- Na(110) coating on rock salt-type LiCl(001): ML-r²SCAN+rVV10 with HSE06 band edges ΦBn 2.3 eV
- Fe(110) coating on olivine-type BeAl2O4(101): ML-r²SCAN+rVV10 with HSE06 band edges ΦBn 4.3 eV
- Nb(110) coating on berlinite-type AlPO4(10−12): ML-r²SCAN+rVV10 with HSE06 band edges ΦBn 2.7 eV
- RuAl(110) on YVO4(100) (zircon structure): ML-r²SCAN+rVV10 with HSE06 band edges ΦBn 0.4 eV
- Sc(0001) coating on rock salt-type CaO(001): ML-r²SCAN+rVV10 with HSE06 band edges ΦBn 1.0 eV
- Ni(111) coating on fluorite-type BaF2(110): ML-r²SCAN+rVV10 with HSE06 band edges ΦBn 3.7 eV
- CoAl(110) coating on X1 oxyorthosilicate-type La2SiO5(100): ML-r²SCAN+rVV10 with HSE06 band edges ΦBn 2.7 eV
- Cu(111) coating on SiO2(101) (α-cristobalite type): ML-r²SCAN+rVV10 with HSE06 band edges ΦBn 3.9 eV
- TiN(001) coating on calcite-type CaCO3(10−14): ML-r²SCAN+rVV10 with HSE06 band edges ΦBn 2.2 eV
- Cu(001) coating on scheelite-type SrMoO4(001): ML-r²SCAN+rVV10 with HSE06 band edges ΦBn 0.8 eV
- Rh(111) on Sr-ended SrSnO3(010) (orthorhombic perovskite structure): ML-r²SCAN+rVV10 with HSE06 band edges ΦBn 0.7 eV
- Ta(110) coating on lithium metasilicate-type Li2SiO3(100): ML-r²SCAN+rVV10 with HSE06 band edges ΦBn 2.1 eV